Estimated by a model fitted to DFT

LuS (100) grown on AlP (110)
functional: surrogate r2SCAN+rVV10
remark: this method failed a lab check: work of separation
work of separation: 1.14 J/m²

Fm-3m CaO(100) on P3221 CaIr2P2(10-10)
functional: surrogate r2SCAN+rVV10
work of separation: 1.14 J/m²

Fm-3m NbN(100) on I4/mcm Ta2Ni(101)
functional: surrogate r2SCAN+rVV10
work of separation: 3.86 J/m²

Pm-3m LaPd3(110) on I4/mmm In(101)
functional: surrogate r2SCAN+rVV10
work of separation: 2.76 J/m²

Mo (111) grown on ThNi2 (10-10)
functional: surrogate r2SCAN+rVV10
work of separation: 4.91 J/m²

YSe (100) grown on NaRhO2 (0001)
functional: surrogate r2SCAN+rVV10
remark: this method failed a lab check: work of separation
work of separation: 0.36 J/m²

PdSb2 (110) grown on c-BN (110)
functional: surrogate r2SCAN+rVV10
remark: this method failed a lab check: work of separation
work of separation: 0.79 J/m²

Rh (001) deposited on Sc2Si2O7 (110) (thortveitite type)
functional: surrogate r2SCAN+rVV10
remark: this method failed a lab check: a work of adhesion's change between two substrates
work of separation: 1.24 J/m²

Fm-3m InTe(100) on I4/mcm W5Si3(100)
functional: surrogate r2SCAN+rVV10
work of separation: 1.57 J/m²

SrS (100) grown on MgH2 (110)
functional: surrogate r2SCAN+rVV10
work of separation: 0.49 J/m²

NiSb (10-11) grown on Ta2B (001)
functional: surrogate r2SCAN+rVV10
work of separation: 3.7 J/m²

Pd2Ge (11-21) grown on Hf (0001)
functional: surrogate r2SCAN+rVV10
work of separation: 3.92 J/m²